At the ML-r2SCAN+rVV10 level, H$_{14}$C$_{13}$N$_{5}$ClO$_{5}$ [R3m] (for T = 300 K) shows an isotopically pure lattice thermal conductivity of 1.66 W/(m K).

At the ML model of a dielectric-dependent hybrid + SOC level, the YInO$_{3}$/BaTi$_{0.75}$Hf$_{0.25}$O$_{3}$ interface, pseudomorphic on PrScO$_{3}$(001) (remark: this method failed a lab check) shows an electron barrier from the first layer into the second of -1.45 eV.